{"compound": "tetragonal RaLi2GeS4", "space_group": "I-42m", "system": "T = 300 K", "method": "ML-r2SCAN", "monoisotopic lattice thermal conductivity [W m-1 K-1]": 3.05}
{"compound": "monoclinic CdBAsO5", "space_group": "P2_1/c", "method": "ML-r2SCAN", "r2SCAN high-frequency relative permittivity": 3.38}
{"compound": "BrPtGa6", "space_group": "P4/mmm", "system": "(201) surface", "method": "ML-r2SCAN", "specific surface energy [J m-2]": 0.54}
{"compound": "amorphous germanium-antimony-selenium (6 at.% Ge, 52 at.% Sb and 42 at.% Se)", "method": "ML-r2SCAN with HSE06's shift", "remark": "a learned potential made the glass; this method failed a lab check", "predicted Tauc gap energy ET [eV]": 0.62}
{"compound": "K2BiIrO4", "space_group": "Pbcm", "method": "ML-r2SCAN+rVV10", "predicted band gap [eV]": 1.25}
{"compound": "trigonal Ni3CdO4", "space_group": "P3m1", "method": "ML-r2SCAN", "total (electronic + ionic) dielectric constant": 13.8}
{"compound": "tetragonal Sc2YF9", "space_group": "P4_32_12", "method": "ML-r2SCAN", "G-modulus [GPa]": 38.1}
{"compound": "hexagonal In2LiCsSe4", "space_group": "P-6", "method": "ML-HSE06", "predicted band gap [eV]": 2.33}
{"compound": "monoclinic lithium tetrachlorogallate", "space_group": "P2_1/c", "method": "ML-r2SCAN+rVV10", "remark": "without LO-TO splitting", "highest Γ-point phonon frequency [cm⁻¹]": 418}
{"compound": "(100)-oriented tetragonal Cd2SiS4 surface", "space_group": "I-4", "system": "from the bulk band edges", "method": "ML-HSE06", "E_vac − E_VBM [eV]": 7.54}
{"compound": "Hf4Mg2O", "space_group": "I-42m", "system": "(110) surface", "method": "ML-r2SCAN", "specific surface energy [J m-2]": 1.49}
{"compound": "(103)-oriented tetragonal Bi2MgRa surface", "space_group": "I4/mmm", "method": "ML-r2SCAN", "WF [eV]": 3.37}
{"compound": "L-Mg2NF(001) contacted by monoclinic tantalum diarsenide (10-1)", "method": "ML-r2SCAN+rVV10 with HSE06 band edges", "remark": "this method failed a lab check", "Schottky barrier to the conduction band [eV]": 2.26}
{"compound": "amorphous gallium-germanium-selenium (19 at.% Ga, 14 at.% Ge and 67 at.% Se)", "method": "ML-r2SCAN", "remark": "a learned potential made the glass", "εs": 10.1}
{"compound": "monoclinic W2NCl9", "space_group": "P2_1/c", "system": "interstitial Ni atom", "method": "an ML model of the study of a defect (r2SCAN+rVV10, against HSE06's band edges, with one trapped carrier's self-interaction removed)", "remark": "further charges may be stable", "formation energy of the defect with the Fermi level at mid-gap, under growth conditions that favour it [eV]": -0.26}
{"compound": "hexagonal MnGe8B3Rh18", "space_group": "P-62m", "method": "ML-PBEsol", "resistivity ρ at 300 K [μΩ-cm]": 56}
{"compound": "tetragonal MoK3O5", "space_group": "P4/nmm", "method": "ML-r2SCAN+U", "electron effective mass [mₑ]": 17.9}
{"compound": "orthorhombic ordered ZnTe0.25Se0.75", "space_group": "Pmm2", "method": "ML-r2SCAN+rVV10", "bulk modulus K [GPa]": 62}
{"compound": "(010)-oriented orthorhombic RuLi2TeO6 surface", "space_group": "Pnn2", "method": "ML-RPBE", "RPBE-calculated sulfur adsorption energy ΔE_S* [eV]": 0.33}
{"compound": "orthorhombic CoTa11O24", "space_group": "Pmm2", "method": "ML-r2SCAN+U", "remark": "without LO-TO splitting", "highest Γ-point phonon frequency [cm⁻¹]": 855}
{"compound": "bcc molybdenum", "system": "dilute solid solution of calcium", "method": "ML-r2SCAN", "solution energy E_sol (elemental solute reference) [eV]": 2.86}
{"compound": "I41/amd Mo2N(001) on Fm-3m CaO(100)", "method": "ML-r2SCAN+rVV10 with HSE06 band edges", "remark": "this method failed a lab check", "Schottky barrier to the conduction band [eV]": 1.62}
{"compound": "Al0.75In0.25As/AlSb0.5As0.5, pseudomorphic on InP(001)", "method": "ML-HSE06 + SOC", "remark": "this method failed a lab check", "valence band offset Ev(In0.25Al0.75As) − Ev(AlAs0.5Sb0.5) [eV]": -0.31}
{"compound": "hexagonal Ga7Li3Ge6N16", "space_group": "P6_3", "method": "ML-r2SCAN, quasi-harmonic to first order", "r²SCAN orientation-averaged coefficient of linear thermal expansion at 300 K [×10⁻⁶ K⁻¹]": 4.5}